Estimates for ideal, clean interfaces

At the ML-estimated r2SCAN+rVV10 level, Ti2GaC(0001) (P63/mmc) covered by Zr2Ni(110) (I4/mcm) shows a work of separation of 3.88 J/m².
According to ML-estimated r2SCAN+rVV10, MoP(10-11) (P-6m2) covered by Co2MnSn(111) (Fm-3m) has a work of separation of 4.34 J/m².